Values estimated by a neural network

Task: estimate the ML-HSE06 result for Sr₄MnO₆ (Cm, monoclinic).
Answer: predicted band gap Eg 3.41 eV